Estimates from a network trained on simulations for real and hypothetical materials.

[ML-r2SCAN+rVV10] B₂₈H₃₆N₂ (space group P1̄): cohesive energy = 4.4 eV/atom
[ML-r2SCAN+rVV10] Zn₈TeSe₇ (space group P4̄m2): cohesive energy = 2.9 eV/atom
[ML-DFT (r2SCAN)] Li₂MgCdAl₂P₄ (space group I4̄): cohesive energy = 3.4 eV/atom
[ML-DFT (r2SCAN)] BaMn₂Sn₃BiPd₉ (space group P6/mmm): cohesive energy = 4.1 eV/atom
[ML-DFT (r2SCAN)] Rb₃GaTe₃O₁₂ (space group P2₁/c): cohesive energy = 3.9 eV/atom
[ML-DFT (r2SCAN)] CaRhAgH6 (space group F-43m): cohesive energy = 3.1 eV/atom
[ML-DFT (r2SCAN)] Ca₅Ti₂NbGe₆N₁₅ (space group P2₁): cohesive energy = 5.1 eV/atom
[ML-r2SCAN+rVV10] UCuSnBr₆ (space group P312): cohesive energy = 3.5 eV/atom
[ML-DFT (r2SCAN)] La₂Pt₇ (space group R3̄m): cohesive energy = 6.2 eV/atom
[ML-DFT (r2SCAN)] LaV(PO4)2 (space group C2/m): cohesive energy = 6.1 eV/atom
[ML-DFT (r2SCAN)] La5TiAs6 (space group C2/m): cohesive energy = 5.1 eV/atom
[ML-DFT (r2SCAN)] Ca2ScNb3Co6Bi6 (space group Cc): cohesive energy = 4.1 eV/atom
[ML-DFT (r2SCAN)] Ca₂MgZn₄Ge₃ (space group P4̄m2): cohesive energy = 2.8 eV/atom
[ML-r2SCAN+rVV10] K3TlCe2Se6 (space group P4/mbm): cohesive energy = 4.0 eV/atom
[ML-DFT (r2SCAN)] Y₃Ru (space group Immm): cohesive energy = 4.9 eV/atom
[ML-DFT (r2SCAN)] Ta₇Sb₂C₆ (space group P3̄m1): cohesive energy = 7.5 eV/atom
[ML-DFT (r2SCAN)] CaZnSn₂As₄ (space group I4̄): cohesive energy = 3.0 eV/atom
[ML-r2SCAN+rVV10] Tl₄SnS₇ (space group Pmn2₁): cohesive energy = 3.2 eV/atom
[ML-DFT (r2SCAN)] Y₃Sn (space group Pm3̄m): cohesive energy = 4.4 eV/atom
[ML-DFT (r2SCAN)] Sr3IF5 (space group P4/nmm): cohesive energy = 5.0 eV/atom
[ML-r2SCAN+rVV10] CaLa₂O₄ (space group R3̄m): cohesive energy = 6.7 eV/atom
[ML-DFT (r2SCAN)] YGaTe₃ (space group P2₁/c): cohesive energy = 3.7 eV/atom
[ML-DFT (r2SCAN)] C₃MoCo₄ (space group Pmn2₁): cohesive energy = 5.7 eV/atom
[ML-DFT (r2SCAN)] BeB₃Os₂Pt₆ (space group P4̄m2): cohesive energy = 6.3 eV/atom
[ML-DFT (r2SCAN)] MnAsPtSe₄S₂ (space group P4bm): cohesive energy = 3.4 eV/atom
[ML-DFT (r2SCAN)] Sr6Nb6Al3Ag2P8 (space group Pm): cohesive energy = 4.6 eV/atom
[ML-DFT (r2SCAN)] CdC4N4 (space group P-6m2): cohesive energy = 5.2 eV/atom
[ML-DFT (r2SCAN)] Ca₆Cu₅Co (space group Cmmm): cohesive energy = 3.1 eV/atom
[ML-r2SCAN+rVV10] Cs3Sr3Te3O8F5 (space group P2): cohesive energy = 4.5 eV/atom
[ML-DFT (r2SCAN)] AlHf₃O₆ (space group P2/c): cohesive energy = 7.3 eV/atom
[ML-DFT (r2SCAN)] Ag₃Sc₂PSe₆ (space group C2/m): cohesive energy = 3.7 eV/atom
[ML-DFT (r2SCAN)] Na₂Ga₂TiGeO₈ (space group P2₁2₁2₁): cohesive energy = 5.1 eV/atom